What's the ML-estimated melting point of RbNdTcO4? It's 1275 K.

In what follows, the ML-estimated melting point of AuPt5 is taken as 1725 K.

What's the ML-estimated temperature of fusion of La9Te2? It's 1484 K.